Estimates from a network trained on simulations for materials that may not exist

compound  space group  system  theory  remark  result
amorphous Al47La38Sb15 oxide  -  -  an ML model of a learned potential  -  mass density (ρ) 4.65 g/cm3
InZn<sub>2</sub>PN<sub>4</sub>  Pmn2<sub>1</sub>, no. 31  missing N atom  ML-r2SCAN+rVV10 with HSE06 band edges  further charges may be stable  transition level ε(+/0) measured from the VBM 2.26 eV